Rough figures, taken from calculations and perturbed at random.

The approximate PBE0 functional places the pair binding energy for Ta(Hf)^+1 + N(i)^+1 ⇌ (Ta(Hf)–N(i))^+2 (energy cost of separating the pair) for Ta on Hf's site next to interstitial N in monoclinic HfO2 (P21/c) (remark: Ta_Hf–N_i can rearrange into a lower defect; N_i can rearrange into a lower defect) at 0.1 eV.
Question: For MgS0.125Se0.875/InAs0.5625P0.4375 on CdS0.4375Se0.5625(110), what is the VBM of MgS0.125Se0.875 relative to InAs0.5625P0.4375 in approximate HSE06+SOC? Answer: -1.91 eV.
The approximate DFT-HSE06 prediction for the pair binding energy for neutral defects (energy cost of separating the pair) of Zn on the Al site paired with Mg on the Al site in wurtzite aluminium nitride is -0.42 eV.
Estimated (+2/+3) thermodynamic transition level below the conduction band edge for Ti on the Zr site paired with N on the O site in monoclinic zirconium(IV) oxide (P21/c, #14) (approximate DFT-HSE06): about 3.4 eV.
